# Output of a DFT surrogate for materials that may not exist (not calculations)

Crystal & Symmetry & Theory & Remark & Estimated E_g [eV] \\
\hline
Ba2 O16 Zr7 & R3̄, rhombohedral & ML-HSE06 & - & 5.49 \\
Cu2 Ni1 Sn3 Th2 Tm1 & P3m1, trigonal & ML-HSE06 & 4f levels left out & 0.00 \\
La1 O6 Sb1 Si1 & Pna2₁, orthorhombic & ML-HSE06 & - & 5.03 \\
Ba1 Cu2 Hf1 S5 Sn1 & Pn3̄, cubic & ML-HSE06 & - & 2.05 \\
C2 F1 Rh3 & Immm, orthorhombic & ML-HSE06 & - & 0.00 \\
As14 Ge4 Mg4 P2 Sn3 & C2/m, monoclinic & ML-DD-RSH-CAM with spin-orbit coupling & - & 1.00 \\
Se5 Sr1 Y4 & C2/m, monoclinic & ML-HSE06 & - & 0.00 \\
Cl1 Pt1 Ta1 & C2/m, monoclinic & ML-HSE06 & - & 0.00 \\